Estimates, from a fitted model

# ML-estimated bulk modulus [gigapascals]; ML-estimated hardness [HV]
PdCuP 140, 364
Nb₀.₉₂Zr₀.₀₈ (Im-3m) 160, 168
Co(HS)₂ 29, 255
In₄GeC₄ 100, 634
K₀.₈₈Rb₀.₁₂Br 15, 8.7
LuAu₂Mg 100, 294
Pt4N 250, 355
Ti0.815Y0.2S2 57, 257